{"compound": "CdYKCl₆", "space_group": "P3̄1c", "method": "ML-r2SCAN+rVV10 shifted to the HSE06 gap", "real part of the refractive index at 589 nm with the electric field perpendicular to c": 1.73}
{"compound": "SiSb₂Se₆", "space_group": "R3", "method": "ML-r2SCAN+rVV10 shifted to the HSE06 gap", "real part of the refractive index at 589 nm with the electric field perpendicular to c": 4.06}
{"compound": "Cs3Sc2(NH2)9", "space_group": "R-3c", "method": "ML-r2SCAN shifted to the HSE06 gap", "real part of the refractive index at 589 nm with the electric field perpendicular to c": 1.75}
{"compound": "Rb3CeY3Se8", "space_group": "R-3m", "method": "ML-r2SCAN+rVV10 shifted to the HSE06 gap", "real part of the refractive index at 589 nm with the electric field perpendicular to c": 2.57}
{"compound": "Ba2Sr9Bi3At3N4", "space_group": "P3", "method": "ML-r2SCAN+rVV10 shifted to the HSE06 gap", "real part of the refractive index at 589 nm with the electric field perpendicular to c": 3.09}
{"compound": "Rb2NaPu2O7", "space_group": "I4/mmm", "method": "ML-r2SCAN+U shifted to the HSE06 gap", "real part of the refractive index at 589 nm with the electric field perpendicular to c": 2.29}
{"compound": "RbV₃O₁₂S₂", "space_group": "P6₃", "method": "ML-r2SCAN shifted to the HSE06 gap", "real part of the refractive index at 589 nm with the electric field perpendicular to c": 1.97}
{"compound": "TiGaKO₄", "space_group": "I4̄", "method": "ML-r2SCAN shifted to the HSE06 gap", "real part of the refractive index at 589 nm with the electric field perpendicular to c": 1.69}
{"compound": "MgLiCs₂Cl₆", "space_group": "P3̄m1", "method": "ML-r2SCAN+U+rVV10 shifted to the HSE06 gap", "real part of the refractive index at 589 nm with the electric field perpendicular to c": 1.70}
{"compound": "InCr₂Ca₅NO₁₂", "space_group": "R3̄m", "method": "ML-r2SCAN+U shifted to the HSE06 gap", "real part of the refractive index at 589 nm with the electric field perpendicular to c": 2.28}
{"compound": "CoUAcLi₂F₁₀", "space_group": "P3̄1c", "method": "ML-r2SCAN shifted to the HSE06 gap", "real part of the refractive index at 589 nm with the electric field perpendicular to c": 1.51}
{"compound": "CdLi₆O₄", "space_group": "P4₂/nmc", "method": "ML-r2SCAN shifted to the HSE06 gap", "real part of the refractive index at 589 nm with the electric field perpendicular to c": 1.79}